Approximate values from a learned model for possibly hypothetical materials (not simulated directly).

ML-r2SCAN+rVV10 run on AlBaP3H4O10 [P-1] (remark: without LO-TO splitting) finished: highest optical phonon frequency at Γ = 3140 cm-1
ML-r2SCAN+rVV10 run on magnesium polonide (MgPo) [F-43m] (remark: without LO-TO splitting) finished: highest optical phonon frequency at Γ = 227 cm-1
ML-r2SCANh run on PbSnHf4O12 [Pbcn] (remark: without LO-TO splitting) finished: highest optical phonon frequency at Γ = 774 cm-1
ML-r2SCANh run on Zn3Ba2Se5 [Pca2_1] (remark: without LO-TO splitting) finished: highest optical phonon frequency at Γ = 255 cm-1